Estimated by a model fitted to DFT

We ran estimated DFT-r2SCAN on vacancy-assisted diffusion of substitutional germanium on boron sites in zinc-blende boron arsenide (space group F-43m) (1- charge state) and found that its migration barrier is 3.52 eV.

We ran ML-DFT-HSE06 on Co migration by the interstitial mechanism in LiTaO3 (space group R3c) (rhombohedral, charge +2) and found that its migration barrier is 1.55 eV.

We ran ML-estimated DFT-HSE06 on Co migration by the interstitial mechanism in Sc2O3 (space group Ia-3) (bixbyite, charge +1) and found that its migration barrier is 1.25 eV.

We ran estimated DFT-HSE06 on interstitial silicon diffusion in zinc-blende ZnTe (space group F-43m) (neutral charge state) and found that its migration barrier is 0.58 eV.

We ran estimated DFT-r2SCAN on Mo migration by the interstitial mechanism in Si2N2O (space group Cmc21) (orthorhombic, charge +1) and found that its migration barrier is 0.52 eV.

When interstitial nickel diffusion in cuprite cuprous oxide (space group Pn-3m) (2+ charge state) is calculated with surrogate DFT-r2SCAN, the migration barrier is 0.73 eV.

We ran ML-DFT-HSE06 on interstitial silicon diffusion in monoclinic hafnium oxide (space group P2_1/c) (2- charge state) and found that its migration barrier is 1.97 eV.

When vacancy-assisted diffusion of substitutional chlorine on oxygen sites in garnet YAG (space group Ia-3d) (3+ charge state) is calculated with surrogate DFT-HSE06, the migration barrier is 1.97 eV.

When interstitial indium diffusion in rhombohedral lanthanum aluminate (space group R-3c) (1+ charge state) is calculated with surrogate DFT-r2SCAN, the migration barrier is 1.12 eV.

When vacancy-assisted diffusion of substitutional scandium on silicon sites in diamond-cubic silicon (space group Fd-3m) (2- charge state) is calculated with surrogate DFT-r2SCAN, the migration barrier is 2.09 eV.

We ran surrogate DFT-HSE06 on interstitial carbon diffusion in rutile germanium dioxide (space group P4_2/mnm) (2+ charge state) and found that its migration barrier is 1.58 eV.

When interstitial tantalum diffusion in wurtzite beryllium oxide (space group P6_3mc) (3+ charge state) is calculated with surrogate DFT-r2SCAN, the migration barrier is 2.4 eV.